tetragonal MgHgCd2S4 (space group I-42m) by ML-r2SCAN+rVV10 => width of the widest forbidden frequency range between phonon bands 53 cm^-1